Values estimated by a neural network for materials that may not exist (not first-principles results)

magnesium titanate (MgTiO3) (Pnma)
functional: ML-r²SCAN
total infrared absorption intensity: 9030 km/mol

beryllium iodide (BeI2) (C2/m)
functional: ML-r2SCAN+U+rVV10 and HSE06
total infrared absorption intensity: 925 km/mol